Output of a DFT surrogate (not first-principles results)

ML-r2SCAN+rVV10 run on P3121 Te(10-10)/Fm-3m SnTe(110) (remark: this method failed a lab check) finished: work of separation = 0.40 J/m²
ML-r2SCAN+rVV10 with HSE06 band edges run on I41/amd ZrSiO4(110)/I41/a BaWO4(101) interface finished: valence offset (film less substrate) = -0.74 eV
ML-r2SCAN+rVV10 with HSE06 band edges run on 1L WS2/Cd(10-10) (remark: this method failed a lab check) finished: electron barrier = 0.49 eV
ML-r²SCAN run on SiRh5S in Fmmm, no. 69, (1 1 3) face finished: adsorption energy of O by r2SCAN = 0.25 eV